Formula	Theory	Electron injection barrier [eV]
Ru(0001)/Li2O(111) interface	ML-r2SCAN+rVV10 with HSE06 band edges	5.19